Estimates for ideal, clean interfaces

Compound; Functional; Remark; Result
orthorhombic LaOS (201) covered by hexagonal MgB2 (10-10); ML-estimated r2SCAN+rVV10; this method failed a lab check: work of separation; ideal work of separation (W_sep) 1.82 J m-2
hexagonal LiPd (0001) covered by hexagonal NdGa2 (0001); ML-estimated r2SCAN+rVV10; -; ideal work of separation (W_sep) 3.15 J m-2
hexagonal InN (10-10) covered by hexagonal Co (10-10); ML-estimated r2SCAN+rVV10; this method failed a lab check: work of separation; ideal work of separation (W_sep) 2.29 J m-2
hexagonal ZnS (0001)A covered by zinc-blende BeTe (111)B; ML-estimated r2SCAN+rVV10; -; ideal work of separation (W_sep) 2.07 J m-2
Ir (111) deposited on VSi2 (11−21); ML-estimated r2SCAN+rVV10; this method has passed no lab check, and failed one on pairs that react; separation work 4.86 J m-2
orthorhombic TaVO5 (100) covered by orthorhombic Ni2Ge (100); ML-estimated r2SCAN+rVV10; this method failed a lab check: work of separation; ideal work of separation (W_sep) 0.7 J m-2
B2 PrMg (100) covered by orthorhombic SrNbO3 (010); ML-estimated r2SCAN+rVV10; -; ideal work of separation (W_sep) 2.88 J m-2
hexagonal MoTe2 (0001) covered by B2 VTc (111); ML-estimated r2SCAN+rVV10; this method failed a lab check: work of separation; ideal work of separation (W_sep) 1.63 J m-2
orthorhombic Ba5Sb4 (201) covered by β-Ta2N (0001); ML-estimated r2SCAN+rVV10; this method failed a lab check: work of separation; ideal work of separation (W_sep) 2.21 J m-2
tetragonal ZrO2 (001) covered by hexagonal BaAg5 (10-10); ML-estimated r2SCAN+rVV10; this method failed a lab check: work of separation; ideal work of separation (W_sep) 0.92 J m-2
antifluorite Ir2P (110) covered by L12 VRh3 (110); ML-estimated r2SCAN+rVV10; -; ideal work of separation (W_sep) 4.92 J m-2
orthorhombic W2C (010) covered by tetragonal Ta2B (101); ML-estimated r2SCAN+rVV10; -; ideal work of separation (W_sep) 5.25 J m-2
hexagonal Hf (0001) covered by orthorhombic TiGe2 (001); ML-estimated r2SCAN+rVV10; -; ideal work of separation (W_sep) 3.8 J m-2
P6/mmm LaCu2(0001) on I4/m Nb5Te4(100); ML-estimated r2SCAN+rVV10; -; ideal work of separation (W_sep) 1.12 J m-2
cubic Na2Se (110) covered by rhombohedral AgInO2 (01-12); ML-estimated r2SCAN+rVV10; -; ideal work of separation (W_sep) 0.91 J m-2
tetragonal FePt (101) covered by hexagonal VB2 (10-11); ML-estimated r2SCAN+rVV10; -; ideal work of separation (W_sep) 3.49 J m-2